# A fitted model's guesses for known or invented materials

According to ML-r²SCAN, amorphous Si52Ca25La23 oxynitride with 38% N (remark: a learned potential made the glass) has a static dielectric constant of 13.8.

According to ML-r²SCAN, a (100)-oriented surface of ScHfZnIr [F-43m] has a work function of 3.72 eV.

At the ML model of a learned potential level, amorphous La51Si36Y13 oxide shows a density of 4.98 g/cm³.

According to ML-r²SCAN with HSE06 band edges, O at the Se position (OSe) in ordered ZnSe0.875S0.125 [F-43m] (growth conditions most conducive to defect formation) (remark: further charges may be stable) has a formation energy with Fermi level in mid gap of 0.84 eV.

According to ML-r²SCAN, Na2Sr3CeO6 [C2/m] has an electronic permittivity by r2SCAN of 3.54.

According to ML-r²SCAN, the (01-12) surface of MgInSi [P-3m1] has a work function of 3.97 eV.

According to ML-r²SCAN+rVV10 with HSE06 band edges, Ag2SO4(011) (Fddd) grown on InGaP2(100) (P-4m2) [zincblende (110)], lattice match 2 has a valence offset (film less substrate) of -1.71 eV.

According to ML-r²SCAN, Sc3CoO [Pm-3m] (remark: without LO-TO splitting) has a highest zone-center phonon frequency of 411 cm⁻¹.

According to ML-r²SCAN, Al in contact with amorphous ZrO2 (remark: a learned potential made the glass; this method failed a lab check) has an effective work function of 3.65 eV.

At the ML-r²SCAN+rVV10 with HSE06 band edges level, Fd-3m Bi2Ru2O7(111) on P4/nmm LaOF(001) (remark: this method failed a lab check) shows an electron barrier of 3.97 eV.

At the ML-HSE06 level, a (10-11)-oriented surface of BaAgAs [P63/mmc] (from the bulk band edges) shows an ionization potential of 2.34 eV.

At the ML-r²SCAN level, CoAu4Zn5 [P4/mmm] shows a plasma frequency of 6.73 eV.

According to ML-HSE06, As at the Se position (AsSe) in Cs2CuSbSe4 [Fddd] (remark: further charges may be stable) has a transition level above valence band (+1/0) of 0.32 eV.

According to an ML model of the study of a defect (r²SCAN, against HSE06's band edges), the P self-interstitial (P_i) in Li3PSe4 [Pmn21] (remark: further charges may be stable) has a defect's formation energy in mid-gap, under the growth that favours it of 2.45 eV.

At the ML-r²SCAN level, the (110) surface of Mg8Pt2Sn [C2/m] shows a surface energy of 0.85 J/m².

According to ML-r²SCAN, Ag2TaNbO6 [R3] (remark: without LO-TO splitting) has a highest zone-center phonon frequency of 890 cm⁻¹.

According to ML-r²SCAN, Sc4AuC2 [Cmcm] has an estimated band gap of 0.00 eV.

According to ML-r²SCAN, RuZn3 on GaSb(110) has an interface energy of 0.82 J/m².

According to ML-r²SCAN with HSE06 band edges, Y at the Hf position (YHf) in Mg2HfO4 [C2/m] (remark: further charges may be stable) has a transition level above valence band (0/-1) of 1.26 eV.

According to ML-r²SCAN, ZnAl2SiN4 [I-42m] has an electronic permittivity by r2SCAN of 4.54.

At the ML-r²SCAN+rVV10 level, a-Sn0.65Si0.35O2 (remark: a learned potential made the glass) shows a formation energy of -2.11 eV/atom.

According to ML-HSE06, Ag3Pb2Cl7 [Cm] has an estimated band gap of 3.55 eV.

At the ML-HSE06 level, MgHg3Cl12O8 [R3m] shows an estimated band gap of 3.29 eV.

According to ML-r²SCAN with HSE06's shift, a-Se50Ag26S24 (remark: a learned potential made the glass; this method failed a lab check) has an estimated Tauc gap of 0.76 eV.